Surrogate-model predictions

ML-r2SCAN+rVV10 predicts that fluorite-type NiSi2 (111) deposited on β-TeO3 (0001) (remark: this method failed a lab check: work of separation) has a work of separation of 4.51 J m⁻².
ML-r2SCAN+rVV10 predicts that P-421c Pd4Se(001) on P21/m ZrTe3(001) has a work of separation of 1.67 J m⁻².
ML-r2SCAN+rVV10 predicts that hexagonal Ti (0001) deposited on hexagonal MoC (11-20) has a work of separation of 6.08 J m⁻².
ML-r2SCAN+rVV10 predicts that orthorhombic FeSe2 (001) deposited on α-BiTaO4 (100) has a work of separation of 1.4 J m⁻².